# Neural-network predictions for known or invented materials

1. CoGe (space group P213), (201) surface: an ML model of the study of adsorption in HSE06+D4 (starting from r2SCAN+rVV10's structures) energy change on sulfur adsorption using the HSE06 hybrid functional with Grimme's D4 dispersion -1.34 eV
2. trirutile zinc tantalate(301) surface: an ML model of the study of adsorption in HSE06+D4 (starting from r2SCAN's structures) energy change on hydrogen adsorption using the HSE06 hybrid functional with Grimme's D4 dispersion -0.08 eV
3. monoclinic Hg2 Te3 Zn1(010) surface (space group Cc): an ML model of the study of adsorption in HSE06+D4 (starting from r2SCAN+rVV10's structures) energy change on sulfur adsorption using the HSE06 hybrid functional with Grimme's D4 dispersion 0.58 eV
4. tetragonal Au1 Cu3 Pd2(113) surface (space group P4/mmm): ML-RPBE CH$_3$ adsorption energy using the revised PBE functional of Hammer, Hansen and Nørskov 1.03 eV